# Learned estimates of DFT results

Task: estimate the ML-r2SCAN+rVV10 result for monolayer Bi2Se3 on ZrC(100).
Answer: unrelaxed separation energy per unit area 0.6 J m⁻²

Q: What does ML-r2SCAN+rVV10 give for ML HfS2 in contact with CuZn(110)?
A: The unrelaxed separation energy per unit area is 0.5 J m⁻².

Task: estimate the ML-r2SCAN+rVV10 result for monolayer MoS2 on NiSi2(110).
Answer: unrelaxed separation energy per unit area 0.4 J m⁻²

Task: estimate the ML-r2SCAN+rVV10 result for ML WS2 in contact with ZrSiTe.
Answer: unrelaxed separation energy per unit area 0.3 J m⁻²

Q: What does ML-r2SCAN+rVV10 give for ML WSSe (S side down) in contact with HfSiS?
A: The unrelaxed separation energy per unit area is 0.3 J m⁻².

Task: estimate the ML-r2SCAN+rVV10 result for ML GeSe in contact with Co(10-10).
Answer: unrelaxed separation energy per unit area 3.1 J m⁻²

Q: What does ML-r2SCAN+rVV10 give for ML Bi2Te3 in contact with In(001)?
A: The unrelaxed separation energy per unit area is 0.4 J m⁻².

Task: estimate the ML-r2SCAN+rVV10 result for ML Sb2Te3 in contact with Ag(111).
Answer: unrelaxed separation energy per unit area 0.8 J m⁻²